Machine-learning estimates, not calculations

At the ML-r2SCAN+rVV10 level, Ta2GaC(0001)/ThNi2(10-10) shows an ideal work of separation of 5.22 J m-2.

At the ML-r2SCAN+rVV10 level, niobium monoxide (100)/indium arsenide (100) (remark: this method failed a lab check: work of separation) shows an ideal work of separation of 3.06 J m-2.

According to ML-r2SCAN+rVV10, titanium hydride (112)/magnesium(0001) has an ideal work of separation of 1.47 J m-2.

At the ML-r2SCAN+rVV10 level, a magnesium(0001) coating on lithium niobate-type lithium niobate (11−20) (remark: this method failed a lab check: a work of adhesion's change between two substrates) shows an ideal work of separation of 1.14 J m-2.